According to ML-r2SCAN meta-GGA, amorphous Sb40Si14Te46 (remark: a learned potential made the glass) has a static dielectric constant of 28.1.
At the ML-r2SCAN meta-GGA level, glassy In0.63Zn0.26Al0.11O1.37 (remark: a learned potential made the glass) shows a static dielectric constant of 14.7.
At the ML-r2SCAN meta-GGA level, amorphous Si55Ta33Hf12 oxide (remark: a learned potential made the glass) shows a static dielectric constant of 7.9.
According to ML-r2SCAN meta-GGA, amorphous Ge9Y4S87 (remark: a learned potential made the glass) has a static dielectric constant of 5.67.
At the ML-r2SCAN meta-GGA level, glassy Si0.86Sr0.07B0.07O1.895 (remark: a learned potential made the glass) shows a static dielectric constant of 4.54.
At the ML-r2SCAN meta-GGA level, glassy Si0.58Zr0.42O2 (remark: a learned potential made the glass) shows a static dielectric constant of 8.9.
At the ML-r2SCAN meta-GGA level, glassy NbYOxNy (Nb:Y = 61:39, O:N = 68:32) (remark: a learned potential made the glass) shows a static dielectric constant of 25.6.
At the ML-r2SCAN meta-GGA level, glassy Ti0.68Si0.16Al0.16O1.92 (remark: a learned potential made the glass) shows a static dielectric constant of 18.2.
According to ML-r2SCAN meta-GGA, glassy Sn0.79Ga0.12In0.09O1.9 (remark: a learned potential made the glass) has a static dielectric constant of 14.5.
According to ML-r2SCAN meta-GGA, amorphous Ta69Y31 oxide (remark: a learned potential made the glass) has a static dielectric constant of 18.8.
At the ML-r2SCAN meta-GGA level, amorphous W51In49 oxide (remark: a learned potential made the glass) shows a static dielectric constant of 12.7.
At the ML-r2SCAN meta-GGA level, glassy Ga8P59Se33 (remark: a learned potential made the glass) shows a static dielectric constant of 11.2.
According to ML-r2SCAN meta-GGA, glassy Bi0.67Te0.33O1.665 (remark: a learned potential made the glass) has a static dielectric constant of 26.7.
At the ML-r2SCAN meta-GGA level, amorphous Ga28Si18S29Te25 (remark: a learned potential made the glass) shows a static dielectric constant of 11.3.
At the ML-r2SCAN meta-GGA level, glassy B0.83Nb0.17O1.67 (remark: a learned potential made the glass) shows a static dielectric constant of 5.70.
At the ML-r2SCAN meta-GGA level, amorphous Si93Ga7 oxide (remark: a learned potential made the glass) shows a static dielectric constant of 3.99.
According to ML-r2SCAN meta-GGA, glassy Al0.53P0.25La0.22O1.75 (remark: a learned potential made the glass) has a static dielectric constant of 10.1.
According to ML-r2SCAN meta-GGA, glassy Zn0.52Zr0.17Mg0.17Ga0.14O1.24 (remark: a learned potential made the glass) has a static dielectric constant of 14.3.
At the ML-r2SCAN meta-GGA level, glassy Sn0.55Si0.36Al0.09O1.955 (remark: a learned potential made the glass) shows a static dielectric constant of 9.5.
According to ML-r2SCAN meta-GGA, glassy Ge32Sb23Se45 (remark: a learned potential made the glass) has a static dielectric constant of 23.7.
According to ML-r2SCAN meta-GGA, glassy SiMgOxNy (Si:Mg = 78:22, O:N = 72:28) (remark: a learned potential made the glass) has a static dielectric constant of 6.59.
At the ML-r2SCAN meta-GGA level, amorphous Lu77Al12Ti11 oxide (remark: a learned potential made the glass) shows a static dielectric constant of 15.7.
At the ML-r2SCAN meta-GGA level, glassy Ta0.7Ga0.23B0.07O2.2 (remark: a learned potential made the glass) shows a static dielectric constant of 14.8.
At the ML-r2SCAN meta-GGA level, glassy SiHfZrOxNy (Si:Hf:Zr = 82:12:6, O:N = 90:10) (remark: a learned potential made the glass) shows a static dielectric constant of 5.79.
At the ML-r2SCAN meta-GGA level, glassy BiSiOxNy (Bi:Si = 55:45, O:N = 92:8) (remark: a learned potential made the glass) shows a static dielectric constant of 15.9.
At the ML-r2SCAN meta-GGA level, glassy Ti0.34Ta0.28Zr0.2Y0.18O2.05 (remark: a learned potential made the glass) shows a static dielectric constant of 23.1.
At the ML-r2SCAN meta-GGA level, glassy Al0.69Bi0.24Ta0.07O1.57 (remark: a learned potential made the glass) shows a static dielectric constant of 13.4.
At the ML-r2SCAN meta-GGA level, amorphous Hf50Sc35Al15 oxynitride with 38% N (remark: a learned potential made the glass) shows a static dielectric constant of 21.4.
At the ML-r2SCAN meta-GGA level, glassy MgCaOxNy (Mg:Ca = 91:9, O:N = 87:13) (remark: a learned potential made the glass) shows a static dielectric constant of 10.8.
According to ML-r2SCAN meta-GGA, glassy Si–B–N–H (52 at.% Si, 7 at.% B, 27 at.% N and 14 at.% H, 2.071 g/cc) (remark: a learned potential made the glass) has a static dielectric constant of 10.2.
At the ML-r2SCAN meta-GGA level, glassy La0.7Si0.3O1.65 (remark: a learned potential made the glass) shows a static dielectric constant of 19.1.
According to ML-r2SCAN meta-GGA, glassy Na0.54Ta0.29Zr0.17O1.335 (remark: a learned potential made the glass) has a static dielectric constant of 13.4.